Q: What does ML-r2SCAN give for a (103)-oriented surface of CuSe3Th4 (space group I4/mmm)?
A: The work function is 2.9 eV.

Q: What does ML-r2SCAN give for Ba2IrZn6 (space group Fm-3m)?
A: The predicted band gap is 0.0 eV.

Q: What does ML-r2SCAN give for (C,Ce)Ox-inserted amorphous SiO2/HfO2 (inserted cations: 75% C, 25% Ce) (remark: a learned potential made the glass; this method failed a lab check; the HfO2 is largely crystalline)?
A: The threshold shift is -0.66 V.

Task: estimate the ML-r2SCAN result for CoTiZr (space group Pnma).
Answer: predicted band gap 0.0 eV

Q: What does ML-r2SCAN give for the (10-11) surface of Y6FeSn2 (space group P-62m)?
A: The work function is 3.1 eV.

Task: estimate the ML-r2SCAN result for CuGaPdZn (space group F-43m).
Answer: bulk modulus 148 GPa

Task: estimate the ML-r2SCAN+rVV10 result for amorphous Mg74Hf26 oxide (remark: a learned potential made the glass).
Answer: density 5.3 g/cm³

Task: estimate the ML-r2SCAN+rVV10 with HSE06 band edges result for Cu replacing Mg in Hg2MgSe3 (space group Imm2) (in the growth that favours it most) (remark: further charges may be stable).
Answer: formation energy with Fermi level in mid gap 0.4 eV

Q: What does ML-r2SCAN give for Ba3Ca2Cl18Pb4 (space group Fdd2)?
A: The hole mass is 4 m_e.

Task: estimate the ML-r2SCAN result for the Nb–Sc exchange defect in C3Nb3Sc (space group I4132) (charge: 0).
Answer: energy to exchange two nearby atoms 0.9 eV

Task: estimate the ML-r2SCAN result for a (001)-oriented surface of Al2O4Sr (space group P4122) (from the bulk band edges).
Answer: ionization energy 5.9 eV

Task: estimate the ML-r2SCAN with HSE06 band edges result for a Hf4CuSi4 contact on Si (001), with Er segregated at the interface (remark: this method failed a lab check; 4f levels left out).
Answer: electron barrier 0.2 eV

Q: What does ML-r2SCAN, quasi-harmonic to first order give for Co6GaY12 (space group P4)?
A: The mean linear thermal expansion at 300 K by r2SCAN is 11 10⁻⁶/K.

Q: What does ML-r2SCAN with HSE06 band edges give for Cl replacing O in Ga2Ge2O8Sr (space group P21/c) (remark: further charges may be stable)?
A: The transition level above valence band (0/-1) is 4.0 eV.

Q: What does ML-HSE06 give for Fe4Co2B2Sb (space group P42/mcm)?
A: The predicted band gap is 0.0 eV.

Task: estimate the ML-r2SCAN+rVV10 with HSE06 band edges result for a vacancy on the Si sublattice in argyrodite Cu8S6Si (remark: further charges may be stable).
Answer: transition level above valence band (0/-1) 0.5 eV

Task: estimate the ML-r2SCAN+rVV10 result for a neutral vacancy on the S sublattice in CoInPaS28Ti23 (space group P3m1) (S-rich).
Answer: formation energy 3.7 eV

Task: estimate the ML-r2SCAN result for K2HfTe3O12 (space group R-3m).
Answer: mean electron effective mass 0.5 m_e

Task: estimate the ML-r2SCAN+rVV10 with HSE06 band edges result for GeSb2Te4 (0001) (R-3m) on GaN (10-10) (P63mc).
Answer: valence offset (film less substrate) 1.4 eV

Task: estimate the ML-r2SCAN result for Al6Ca2Zn3 (space group P-62m).
Answer: shear modulus 37 GPa

Task: estimate the ML-r2SCAN result for Al4In2LaO12Sc (space group Imm2).
Answer: hole mass 2.8 m_e

Task: estimate the ML-r2SCAN result for a (0001)-oriented surface of B4Mo3 (space group P63/mmc).
Answer: surface energy 2.6 J/m2

Q: What does ML-r2SCAN with hybrid band edges give for the a-Si0.6Dy0.4O1.54N0.17/InP insulator-semiconductor interface (remark: a learned potential made the glass; this method failed a lab check; 4f levels left out)?
A: The electron barrier is 3.4 eV.

Task: estimate the ML-r2SCAN+U result for BaBr5Ca2F10Y3 (space group C2/c).
Answer: hole mass 3.0 m_e

Task: estimate the ML-DD-RSH-CAM with spin-orbit coupling result for Al8H8I10NP (space group Pm).
Answer: predicted band gap 4.0 eV

Task: estimate the ML-r2SCAN result for a BiTa gate on a-HfO2, with 2 interfacial O atoms per nm² (remark: a learned potential made the glass).
Answer: unrelaxed work of separation 1.3 J/m²

Task: estimate the ML-r2SCAN result for AuRhSSe (space group C2/c) (at 300 K).
Answer: isotopically pure lattice thermal conductivity 14 W/(m K)

Q: What does ML-r2SCAN give for Ca5Dy7Ge2NiSn7 (space group Pmma)?
A: The shear modulus is 39 GPa.

Task: estimate the ML-r2SCAN+rVV10 result for Cl7SbZn (space group C2).
Answer: hole mass 5 m_e

Q: What does ML-r2SCAN with HSE06 band edges give for the H interstitial in O4SnTi (space group Cm) (remark: further charges may be stable)?
A: The transition level above valence band (+1/0) is 3.2 eV.

Task: estimate the ML-r2SCAN result for (Dy,Gd)Ox-inserted amorphous SiO2/HfO2 (inserted cations: 50% Dy, 50% Gd) (remark: a learned potential made the glass; this method failed a lab check; the HfO2 is largely crystalline).
Answer: threshold shift -0.42 V

Task: estimate the ML-r2SCAN with HSE06's shift result for amorphous ZnO–WO3–GeO2–In2O3 (42.3 mol% ZnO, 27.8 mol% WO3, 26.8 mol% GeO2, 3.1 mol% In2O3) (remark: a learned potential made the glass; this method failed a lab check).
Answer: predicted Tauc gap 4.2 eV